Output of a DFT surrogate for materials that may not exist (not calculations).

* C$_{2}$N$_{3}$Zr$_{8}$ (C2/m), (110) face: ML-DFT-r2SCAN work function φ 3.17 eV
* CoFe$_{2}$OZr$_{3}$ (Fd$\bar{3}$m), (311) face: ML-DFT-r2SCAN work function φ 3.47 eV
* Ca$_{3}$Ga$_{9}$Sc$_{2}$ (Immm), (011) face: ML-DFT-r2SCAN work function φ 3.75 eV
* Ba$_{5}$In$_{2}$ (C2/c), (010) face: ML-DFT-r2SCAN work function φ 2.27 eV
* CdCu$_{4}$Se$_{3}$ (P4/mmm), (101) face: ML-DFT-PBEsol work function φ 4.73 eV
* FePaPd$_{2}$ (Fm$\bar{3}$m), (211) face: ML-DFT-r2SCAN work function φ 3.63 eV
* ScAu2Sb (Fm-3m), (311) surface: ML-r2SCAN+rVV10 work function φ 4.43 eV
* Co$_{12}$N$_{3}$Zn$_{4}$ (Im$\bar{3}$m), (110) face: ML-DFT-PBEsol work function φ 4.69 eV